{"compound": "Y3AsS6", "space_group": "Cmc21", "system": "Nb replacing Y (Nb_Y)", "method": "ML-r²SCAN, against HSE06's band edges", "distance of the deepest charge transition level from the closer band edge [eV]": 1.0}
{"compound": "V4O5", "space_group": "I4/m", "method": "ML-r²SCAN+U", "F_vib(600 K) [meV per atom]": -26}
{"compound": "NbRhIrPt", "space_group": "Pmmm", "method": "ML-DFT-r2SCAN", "elastic tensor component C12 [GPa]": 222}
{"compound": "CaNbPO6", "space_group": "P312", "method": "ML-DFT-r2SCAN", "effective hole mass parallel to the ab plane [m₀]": 5}